Surrogate-model predictions for known or invented materials (not first-principles results):

According to ML-DFT (r2SCAN), cubic TiC (space group No. 225) has a mean linear thermal expansion at 300 K of 6 ppm/K.
According to ML-r2SCAN+rVV10, amorphous SrO-B2O3-TiO2 (20.5 mol% B2O3 and 4.8 mol% TiO2, balance SrO) (remark: a learned potential made the glass) has a formation energy of -3.1 eV/atom.